Surrogate-model predictions

At the ML-HSE06 level, substitutional Si on the Ga site complexed with Fe at an interstitial site in monoclinic Ga$_{2}$O$_{3}$ (remark: shallow levels aren't counted) shows a charge-state transition level (+2/+1) under the CBM of 0.83 eV.

According to estimated HSE06, substitutional C on the O site complexed with K at an interstitial site in bixbyite In$_{2}$O$_{3}$ (space group No. 206) (remark: shallow levels aren't counted) has a charge-state transition level (+1/0) under the CBM of 0.05 eV.

According to ML-estimated HSE06, substitutional B on the Hf site complexed with the O vacancy in polar orthorhombic HfO$_{2}$ (space group No. 29) (remark: shallow levels aren't counted) has a charge-state transition level (−2/−3) under the CBM of 0.79 eV.

According to ML-HSE06, Cd on Zr's site next to Zn on Zr's site in HfZrO4 (space group Pc) (an ordered alloy) (remark: shallow levels aren't counted) has a charge-state transition level (+1/0) under the CBM of 5.11 eV.